# Approximate values from a learned model for known or invented materials

| compound | symmetry | system | theory | remark | result |
|---|---|---|---|---|---|
| Mg3IrO6 | R-3 | - | ML-r2SCAN and HSE06 | - | ε<sub>∞</sub> 5.00 |
| K<sub>2</sub>Ru(SeN<sub>4</sub>)<sub>2</sub>·6H<sub>2</sub>O | P2<sub>1</sub>/c, #14 | - | ML-r2SCAN | - | predicted band gap 3.56 eV |
| lead cadmium chloride PbCdCl<sub>4</sub> | C2/m, #12 | - | ML-r2SCAN+rVV10 | - | effective mass of a hole (m*<sub>h</sub>) 1.54 m_0 |
| cadmium beryllium sulfide CdBeS<sub>2</sub> | Pmc2<sub>1</sub>, #26 | - | ML-r2SCAN | - | static dielectric constant ε<sub>0</sub> 8.7 |
| amorphous Ge<sub>10</sub>Te<sub>90</sub> | - | - | an ML model of a learned potential | - | ρ 5.63 g/cm³ |
| CsTi<sub>3</sub>O<sub>19</sub>As<sub>5</sub> | Cm, #8 | - | ML-r2SCAN | - | static dielectric constant ε<sub>0</sub> 13.7 |
| lithium scandium germanide Li<sub>2</sub>ScGe<sub>2</sub> | I4/mmm, #139 | (301) surface plane | ML-r2SCAN | - | E<sub>vac</sub> − E<sub>F</sub> 3.66 eV |
| nickel boride Ni<sub>2</sub>B | I4/mcm, #140 | Ni vacancy diffusion, path: the easiest | ML-r2SCAN on a learned potential's paths | - | migration energy 1.23 eV |
| VIr<sub>3</sub>/AlGaSb<sub>2</sub>(110) Schottky junction | - | - | ML-r2SCAN | - | interfacial energy 0.76 J/m2 |
| manganese cobalt indium nitride MnCo<sub>2</sub>InN | P4/mmm, #123 | - | ML-r2SCAN | - | formation energy from the elements -0.11 eV per atom |
| Pr2BInO6 | Fm-3m | - | ML-r2SCAN | - | effective mass of a hole (m*<sub>h</sub>) 1.45 m_0 |
| V<sub>15</sub>Zn<sub>6</sub>As<sub>2</sub>Rh<sub>17</sub> | P4/mmm, #123 | - | ML-PBEsol | - | modulus of rigidity (G) 87 GPa |
| Co3Ni2Pt3 | C2/m | - | ML-r2SCAN | - | Drude plasma frequency 5.35 eV |
| amorphous Si54Ti42In4 oxide | - | - | ML-r2SCAN+rVV10 | a learned potential made the glass | ρ 2.90 g/cm³ |
| P213 ZrOS(100) on I-42d AgAlS2(101) | - | - | ML-r2SCAN+rVV10 with HSE06 band edges | - | valence band step from AgAlS<sub>2</sub> to ZrOS -0.64 eV |
| C<sub>10</sub>H<sub>10</sub>Br<sub>4</sub> | P2<sub>1</sub>/c, #14 | (100) surface plane, from the bulk band edges | ML-r2SCAN+rVV10 | - | ionisation energy 5.92 eV |